Machine-learning estimates for real and hypothetical materials.

Within ML-r²SCAN+rVV10, amorphous Si59Mg27B14 oxynitride with 24% N (remark: a learned potential made the glass) is found to have a Young's modulus of 104 GPa.
Within ML-r²SCAN+rVV10, amorphous tin zinc gallium indium oxide (Zn/(Sn+Zn+Ga+In) = 0.34, Ga/(Sn+Zn+Ga+In) = 0.11, In/(Sn+Zn+Ga+In) = 0.09) (remark: a learned potential made the glass) is found to have a Young's modulus of 117 GPa.
Within ML-r²SCAN+rVV10, amorphous Ti88Te12 oxide (remark: a learned potential made the glass) is found to have a Young's modulus of 106 GPa.
amorphous Al51Ge22P21Si6 oxide was studied in ML-r²SCAN+rVV10 (remark: a learned potential made the glass), where its Young's modulus equals 86 GPa.
amorphous Sn65Al17In14Bi4 oxide was studied in ML-r²SCAN+rVV10 (remark: a learned potential made the glass), where its Young's modulus equals 128 GPa.
Within ML-r²SCAN+rVV10, amorphous As36Ge27Zn23Sn14 oxide (remark: a learned potential made the glass) is found to have a Young's modulus of 67 GPa.
Within ML-r²SCAN+rVV10, amorphous zinc gallium tin oxide (Ga/(Zn+Ga+Sn) = 0.35, Sn/(Zn+Ga+Sn) = 0.22) (remark: a learned potential made the glass) is found to have a Young's modulus of 110 GPa.
Within ML-r²SCAN+rVV10, amorphous IGTO (Sn:In:Ga = 62:27:11) (remark: a learned potential made the glass) is found to have a Young's modulus of 123 GPa.
Co-Ta-B glass (29 at.% Ta and 21 at.% B, balance Co) was studied in ML-r2SCAN (remark: a learned potential made the glass; the modulus is about 15% above a fully relaxed glass's), where its Young's modulus equals 204 GPa.
amorphous Al36As33Sb28In3 oxide was studied in ML-r²SCAN+rVV10 (remark: a learned potential made the glass), where its Young's modulus equals 84 GPa.
amorphous LaON (45 at.% La, 30.3 at.% O and 24.8 at.% N) was studied in ML-r²SCAN+rVV10 (remark: a learned potential made the glass), where its Young's modulus equals 64 GPa.
Within ML-r2SCAN, Fe-Ge-Ti-B glass (16 at.% Ge, 11 at.% Ti and 10 at.% B, balance Fe) (remark: a learned potential made the glass; the modulus is about 15% above a fully relaxed glass's) is found to have a Young's modulus of 135 GPa.
amorphous zinc indium niobium gallium oxide (In/(Zn+In+Nb+Ga) = 0.23, Nb/(Zn+In+Nb+Ga) = 0.16, Ga/(Zn+In+Nb+Ga) = 0.09) was studied in ML-r²SCAN+rVV10 (remark: a learned potential made the glass), where its Young's modulus equals 96 GPa.
amorphous Fe65Hf20B15 was studied in ML-r2SCAN (remark: a learned potential made the glass; the modulus is about 15% above a fully relaxed glass's), where its Young's modulus equals 141 GPa.
Within ML-r²SCAN+rVV10, amorphous SiMgON (29.4 at.% Si, 7.8 at.% Mg, 55.3 at.% O and 7.5 at.% N) (remark: a learned potential made the glass) is found to have a Young's modulus of 92 GPa.
Co-B-Fe glass (19 at.% B and 16 at.% Fe, balance Co) was studied in ML-r2SCAN (remark: a learned potential made the glass; the modulus is about 15% above a fully relaxed glass's), where its Young's modulus equals 177 GPa.